These calculated values have been blurred a little, so none is exact

m-HfO2, first-neighbour pair formed by a single Mg atom replacing Hf and the Mg_Hf substitutional defect; approximate HSE06 (remark: the host may rearrange around Mg_Hf–Mg_Hf(+1); a lower state of Mg_Hf–Mg_Hf(+1) may be missing; the host may rearrange around Mg_Hf–Mg_Hf(0)); transition level above valence band (+1/0): 0.43 eV
monoclinic ZrO2, Y substituting for Zr immediately neighbouring the O vacancy; approximate HSE06; ε(+1/0) above the valence band maximum: 4.3 eV
wurtzite AlN, vacant N site beside a Ge_Al substitution; approximate HSE06; thermodynamic charge transition level (+2/+1) from the valence band: 2.76 eV
wurtzite GaN, one Cd atom in place of a host Ga atom and C occupying one N site on neighbouring sites; approximate HSE06 (remark: C_N–Cd_Ga(+4) may not be converged); +4/+2 thermodynamic level (from VBM): 1.09 eV
4H-SiC, Ti_Si-N_i complex; approximate HSE06 (remark: Ti_Si–N_i can rearrange into a lower defect); (0/-1) level measured from the valence band maximum: 1.99 eV